Learned estimates of DFT results for materials that may not exist

When Ga4SnBaO8 (#44) is calculated with ML-r2SCAN+SOC, the E_g (r2SCAN+SOC) is 3.42 eV.